Machine-learning estimates, not calculations

1. bulk hexagonal BN, Mg_B-C_i pair: estimated HSE06 defect-pair binding energy for Mg_B(0) + C_i(+1) → Mg_B–C_i(+1) 2.82 eV